A fitted model's guesses for known or invented materials (not first-principles results):

Q: What does ML-r2SCAN give for CrRhIr2 [Ama2]?
A: The Drude plasma frequency is 4.77 eV.

Q: What does ML-r2SCAN give for intermetallic Ag2IrRu3Pt [I4/mmm]?
A: The Drude plasma frequency is 5.04 eV.

Task: estimate the ML-r2SCAN result for intermetallic LaTa2Fe3 [P4/mmm].
Answer: Drude plasma frequency 3.42 eV

Q: What does ML-r2SCAN give for TiNb10MoN10 (titanium niobium molybdenum nitride) [Cmmm]?
A: The Drude plasma frequency is 4.75 eV.

Q: What does ML-r2SCAN give for Pr2Rh3Ge5 [Ibam]?
A: The Drude plasma frequency is 2.64 eV.

Task: estimate the ML-r2SCAN result for intermetallic Ga5Os [P4/mmm].
Answer: Drude plasma frequency 5.26 eV

Q: What does ML-r2SCAN give for intermetallic WMn3Ru4 [Pm]?
A: The Drude plasma frequency is 2.75 eV.

Q: What does ML-r2SCAN give for Ni4Pd6H (nickel palladium hydride) [Cmmm]?
A: The Drude plasma frequency is 4.73 eV.

Q: What does ML-r2SCAN give for LiPd2Si2 (lithium palladium silicide) [I4/mmm]?
A: The Drude plasma frequency is 5.90 eV.

Task: estimate the ML-r2SCAN result for Se2SiY3 [Immm].
Answer: Drude plasma frequency 4.00 eV

Q: What does ML-r2SCAN give for PtMn3P2 [P63/mmc]?
A: The Drude plasma frequency is 2.79 eV.

Q: What does ML-r2SCAN give for Pt4AsS3 [P-42m]?
A: The r2SCAN plasma frequency is 2.69 eV.

Task: estimate the ML-r2SCAN result for YMnRhSi2 (yttrium manganese rhodium silicide) [I-4m2].
Answer: Drude plasma frequency 2.40 eV

Q: What does ML-r2SCAN+rVV10 give for BiPd2Te2 (bismuth palladium telluride) [P63/mmc]?
A: The Drude plasma frequency is 4.44 eV.

Task: estimate the ML-r2SCAN result for La2Ni5Sb4 [Fmmm].
Answer: Drude plasma frequency 2.94 eV

Q: What does ML-r2SCAN give for intermetallic Ni2AgSn4 [R-3m]?
A: The Drude plasma frequency is 5.84 eV.

Task: estimate the ML-r2SCAN result for W3Si (tungsten silicide) [I-4].
Answer: Drude plasma frequency 3.22 eV

Task: estimate the ML-r2SCAN result for intermetallic ScZn9Sn2 [Cm].
Answer: Drude plasma frequency 5.00 eV

Task: estimate the ML-r2SCAN result for intermetallic Tb3Sc11TiRu6 [P-3m1].
Answer: Drude plasma frequency 2.01 eV

Q: What does ML-r2SCAN give for YRh2Si2 (yttrium rhodium silicide) [P4/nmm]?
A: The Drude plasma frequency is 4.16 eV.

Q: What does ML-r2SCAN give for Ti3Pd7 [Pmmm]?
A: The r2SCAN plasma frequency is 2.66 eV.

Q: What does ML-r2SCAN give for As4Bi4InPt14Sn [Amm2]?
A: The Drude plasma frequency is 3.38 eV.

Q: What does ML-r2SCAN give for intermetallic AgInSn2 [Cmcm]?
A: The Drude plasma frequency is 6.45 eV.

Q: What does ML-r2SCAN give for Y2Ga2Si (yttrium gallium silicide) [C2/m]?
A: The Drude plasma frequency is 3.03 eV.